Estimated by a model fitted to DFT

Cu on Ga's site next to Si on Ga's site in beta-Ga2O3 (C2/m) was studied in ML-predicted HSE, where its binding energy (positive if they attract) (Cu_Ga(-1) + Si_Ga(+1) → Cu_Ga–Si_Ga(0)) equals 0.61 eV. A defect pair of a C atom occupying a S lattice site and Li in an interstitial position (C(S)–Li(i)) in 2H-molybdenum disulphide was studied in ML-HSE, where its binding energy (positive if they attract) (Fermi level at mid-gap) equals 1.02 eV. Diffusion of interstitial Au in silicon (Fd-3m, cubic) (diamond-cubic, q=0) was studied in surrogate r²SCAN, where its migration barrier equals 0.31 eV. Within ML-estimated HSE, Re on Si's site next to interstitial C in alpha-quartz SiO2 (P3221) is found to have a binding energy (positive if they attract) (Re_Si(0) + C_i(-2) → Re_Si–C_i(-2)) of 2.01 eV. Within ML-r²SCAN, the As–vacancy pair moving on the P sublattice in gallium(III) phosphide (F-43m, cubic) (zinc-blende, q=-1) is found to have a migration barrier of 2.72 eV. Within ML-estimated HSE, Si on O's site next to Ti on Ge's site in alpha-quartz GeO2 (P3121) (remark: shallow levels aren't counted) is found to have a transition level above valence band (-1/-2) of 4.54 eV. Within estimated HSE, a defect pair of a vanadium atom occupying a Si lattice site and Cr in an interstitial position in 4H-silicon carbide is found to have a binding energy (positive if they attract) (Fermi level at the valence band's top) of -0.17 eV. Diffusion of interstitial Sb in yttrium oxyfluoride (R-3m, rhombohedral) (rhombohedral, q=-1) was studied in ML-predicted HSE, where its migration barrier equals 1.17 eV. A defect pair of an As atom occupying a N lattice site and a F atom occupying a N lattice site (As(N)–F(N)) in c-boron nitride was studied in estimated HSE (remark: shallow levels aren't counted), where its transition level above valence band (+1/0) equals 3.59 eV. Within surrogate HSE, Al on Zr's site next to Ta on Zr's site in monoclinic ZrO2 (P21/c) is found to have a binding energy (positive if they attract) (Al_Zr(-1) + Ta_Zr(+1) → Al_Zr–Ta_Zr(0)) of 0.34 eV. Nb on Hf's site next to interstitial F in monoclinic HfO2 (P21/c) was studied in ML-predicted HSE (remark: shallow levels aren't counted), where its transition level above valence band (-1/-2) equals 4.68 eV. The Ge–vacancy pair moving on the Ti sublattice in titanium monocarbide (Fm-3m, cubic) (rock-salt) was studied in ML-r²SCAN, where its migration barrier equals 4.86 eV.